B₂O₃ (boron oxide) (space group Imm2, #44), neutral O vacancy, under oxygen-rich conditions
functional: ML-r2SCAN meta-GGA
formation enthalpy: 6.65 eV

V in Ni at 500 K
functional: ML-r2SCAN meta-GGA
Gibbs energy of GB segregation: -0.19 eV

Zn₃Cd₃GeTeS₇ (space group P-1, #2)
functional: ML-r2SCAN+rVV10
effective mass of electrons: 0.205 m_0

Ag2Ga2Se3S (space group C2), interstitial Cu
functional: an ML model of the study of a defect (r2SCAN, against HSE06's band edges)
remark: further charges may be stable
defect formation enthalpy at mid-gap E_F under the growth conditions most favourable to the defect: 1.07 eV

USc₆C₆ (space group R-3, #148), Li-on-U substitution, optimal growth conditions for forming the defect
functional: ML-r2SCAN with HSE06 band edges
remark: further charges may be stable
formation energy with the Fermi level at midgap: 3.67 eV

β-(InₓGa₁₋ₓ)₂O₃ (x = 0.125)–β-Al₁.₂₅In₀.₂₅Ga₀.₅O₃ heterointerface on β-Al₀.₅In₀.₂₅Ga₁.₂₅O₃(−201)
functional: an ML model of a dielectric-dependent hybrid+SOC
remark: this method failed a lab check
conduction-band edge of the second layer above that of the first layer: 0.77 eV

Sr2PF (space group Fd-3m)
functional: ML-r2SCAN meta-GGA
ε_∞: 5.03

LaNi₆SiSb₃ (space group P-6m2, #187)
functional: ML-r2SCAN meta-GGA
plasma frequency: 3.32 eV

CdS (000-1) with a NiSi overlayer
functional: ML-r2SCAN meta-GGA
energy per unit interface area: 1.36 J m-2

Ra₅Ni₄V₆O₂₄ (space group P1, #1)
functional: ML-r2SCAN+U
predicted bandgap energy: 3.26 eV

amorphous Si51B40Al9 oxynitride with 64% N
functional: ML-r2SCAN+rVV10
remark: a learned potential made the glass
energy of formation: -1.59 eV/atom

Ca₆RuSb₂ (space group P-62m, #189)
functional: ML-r2SCAN meta-GGA
bulk modulus: 39.9 GPa